- Sb₂Te(0001) on a NaBr(110) substrate, fit 2: ML-r²SCAN+rVV10 (remark: this method failed a lab check) work of separation 0.22 J/m²
- C2/m CuAl(001) on Pm-3m PrB6(111): ML-r²SCAN+rVV10 (remark: this method failed a lab check) work of separation 1.92 J/m²
- ZnAl₂Se₄(100) on a PtTe₂(0001) substrate: ML-r²SCAN+rVV10 (remark: this method failed a lab check) work of separation 0.19 J/m²
- SiC(111)B (F-43m) on a Mg(10-10) substrate: ML-r²SCAN+rVV10 (remark: this method failed a lab check) work of separation 3.14 J/m²